Machine-learning estimates, not calculations

crystal, method, work of separation [J/m²]
YbSi2(10-11) (P6/mmm) deposited on Ti5Se4(100) (I4/m), ML-r2SCAN+rVV10, 0.73